ML estimates for real and hypothetical materials (not calculations)

At the ML-HSE06 + spin-orbit coupling level, In0.6875Ga0.3125As/GaAs0.3125Sb0.6875 on In0.875Al0.125As(001) shows an estimated energy gap of GaAs0.3125Sb0.6875 of 0.453 eV.